Please note that all values here are machine-learned estimates of the indicated method's results, not actual calculations or measurements. Some random noise has been added.

The short answer is that the ML-r2SCAN best-site segregation energy (interface minus semiconductor interior) for the Fe_i defect at the interface of CaSi (CrB type) on Ge(110) (remark: an idealized interface) is -1.6 eV.
According to ML-r2SCAN, the relaxed separation work (lower of the values for leaving the impurity on the film or on the substrate) for an interface holding a sheet density of 1.2e15 O atoms per cm² between W(110) and rock salt-type HfC(001) (remark: not checked against measurements) equals 0.8 J/m².
The binding energy (neutral pair relative to its separate neutral parts, positive if bound) obtained with ML-HSE06 for a single Zn atom replacing Si next to one Zr atom in an interstitial position in SiGe (F-43m) is about 2.35 eV.
For B at an interstitial site at the SiGe(110) face beneath a layer of Gd3Si5 (remark: an idealized interface), ML-r2SCAN gives the segregation energy (dopant energy at the best interface site minus that inside the semiconductor) as -4.3 eV.
According to ML-r2SCAN+rVV10, the relaxed adhesion energy (work per area to split the interface, minimized over which surface keeps the impurity) for an overlayer of Ni(111) on Hf-ended orthorhombic perovskite-type SrHfO3(101) with O at 6.8 atoms per nm² at the buried interface (remark: this method failed a lab check: a work of adhesion's change between two substrates) equals 1.1 J/m2.
Based on ML-r2SCAN, the interfacial segregation energy (energy at the preferred interface site, taking the semiconductor interior as zero) for the alpha-FeSi2 (tetragonal)/Si(001) heterointerface hosting the H_i defect (remark: an idealized interface) is estimated at about -1.92 eV.
ML-r2SCAN segregation energy (energy change on moving the dopant from inside the semiconductor to its most stable interface site) for a single Se atom replacing Si at the TiRh3/Si(001) interface (remark: an idealized interface): -1.8 eV.
In this work, the relaxed work of separation (cost per unit area of detaching the film, with the impurity on the more favourable face) for Ru(0001) in contact with rock salt-type MgO(110) across an interface containing Cl at an areal density of 2.4 nm^-2 (remark: not checked against measurements) at the ML-r2SCAN level is 0.4 J/m².
Density functional theory with ML-HSE06 puts the binding energy (energy released when two neutral defects form a neutral pair) for an extra S atom between lattice sites next to a vacant As site in zinc-blende AlAs at 6.1 eV.
Evaluating the pair binding energy (energy of the isolated neutral defects minus that of the neutral pair) for interstitial Ru with vanadium at an interstitial site as its nearest neighbour in SiGe with ML-HSE06 gives 0.7 eV.
Question: For an added Ti atom on top of the layer immediately neighbouring the Mn adatom in monolayer MoSe2, what is the pair binding energy (neutral charge states, negative if unbound) in ML-HSE06? Answer: 2.3 eV.
The value we adopt for the ML-HSE06 binding energy (drop in energy from two distant neutral defects to one neutral pair) of In substituting for Cd next to the W interstitial in CdTe is about 1.0 eV.
